Surrogate-model predictions

crystal, method, work of interfacial separation [J/m2]
PbO(100)/LiO(0001), surrogate r2SCAN+rVV10, 0.47